{"formula": "CaCd2Se3", "sg": "Imm2", "xc": "ML-r2SCAN", "static permittivity": 8}